Machine-learning estimates, not calculations

tetragonal Zr2Si(101) on an orthorhombic ScSi(111) substrate / ML-r2SCAN+rVV10 / work per unit area to separate the interface into two free surfaces: 3.29 J/m^2
orthorhombic BaMgF4(010) on a trigonal BaZnO2(10-12) substrate / ML-r2SCAN+rVV10 / work per unit area to separate the interface into two free surfaces: 0.93 J/m^2
cubic TiNiSn(100) on a rhombohedral LaCuO2(01-12) substrate / ML-r2SCAN+rVV10 / work per unit area to separate the interface into two free surfaces: 1.42 J/m^2
Pm-3m AuZn(100) on P63/mmc K3As(0001) / ML-r2SCAN+rVV10 (remark: this method failed a lab check: work of separation) / work per unit area to separate the interface into two free surfaces: 1.07 J/m^2
AgMg(110)–LaOCl(001) interface / ML-r2SCAN+rVV10 (remark: this method failed a lab check: a work of adhesion's change between two substrates) / reversible work per unit area to separate the interface into two free surfaces: 0.34 J/m^2
Pm-3m HoRh(100) on Pm-3m YMg(110) / ML-r2SCAN+rVV10 / work per unit area to separate the interface into two free surfaces: 3.32 J/m^2
α-W(110) on a cubic BaMoO3(100) substrate / ML-r2SCAN+rVV10 / work per unit area to separate the interface into two free surfaces: 2.97 J/m^2
half-Heusler YNiSb(110) on a cubic antiperovskite K3AuO(110) substrate / ML-r2SCAN+rVV10 / work per unit area to separate the interface into two free surfaces: 1 J/m^2
cubic RhSi(100) on a hexagonal Tb(0001) substrate / ML-r2SCAN+rVV10 / work per unit area to separate the interface into two free surfaces: 3.68 J/m^2
B2 TiRe(110) on a hexagonal Co(10-10) substrate / ML-r2SCAN+rVV10 / work per unit area to separate the interface into two free surfaces: 4.81 J/m^2
Cmcm ZrSi(010) on P42/nmc HfO2(001) / ML-r2SCAN+rVV10 (remark: this method failed a lab check: work of separation) / work per unit area to separate the interface into two free surfaces: 1.03 J/m^2
β′-TaRu(101) on a cubic Rb2O(110) substrate / ML-r2SCAN+rVV10 (remark: this method failed a lab check: work of separation) / work per unit area to separate the interface into two free surfaces: 1.62 J/m^2